Rough figures, taken from calculations and perturbed at random

formula; system; method; remark; result
monoclinic HfO2; Ba–Ba complex (Ba_Hf–Ba_Hf); approximate HSE06 hybrid DFT; "a lower state of Ba_Hf–Ba_Hf(+1) may be missing; the host may rearrange around Ba_Hf(+1); a lower state of Ba_Hf(+1) may be missing"; Eb (Fermi level at the host's own trapped hole's level, energy cost of separating the pair) 1.19 eV
sapphire (Al2O3); C–Zr complex (C_O–Zr_Al); approximate HSE06 hybrid DFT; "C_O–Zr_Al(+4) may not be converged; the host may rearrange around C_O–Zr_Al(+4)"; trap level Et − Ev (4+/3+) 1.42 eV